Surrogate-model predictions for materials that may not exist.

[ML-r2SCAN] IrScZr (No. 62): energy of the lowest plasmon mode = 14.0 eV
[ML-r2SCAN] Al6Pd6Sr (No. 71): energy of the lowest plasmon mode = 14.8 eV